Rough figures, taken from calculations and perturbed at random

At the approximate HSE06 level, the C_O-W_Hf complex in monoclinic HfO2 (P21/c) (remark: the host may rearrange around C_O–W_Hf(+8); C_O–W_Hf(+8) may not be converged; C_O–W_Hf can rearrange into a lower defect; the host may rearrange around C_O(+6); C_O(+6) may not be converged) shows a pair binding energy at total charge +8 of -2.38 eV.
According to approximate HSE06, a complex of Ge at an Al site and Mg replacing an Al atom in wurtzite AlN (P63mc) has a pair binding energy at total charge -2 of -0.57 eV.